tetragonal Sr2[B(OH)4](PO4) [I-4, no. 82], neutral P vacancy, P-rich; ML-r2SCAN; defect formation energy: 12.0 eV
TaCo3 [Pm-3m], neutral Ta vacancy, Ta-rich; ML-r2SCAN; defect formation energy: 3.4 eV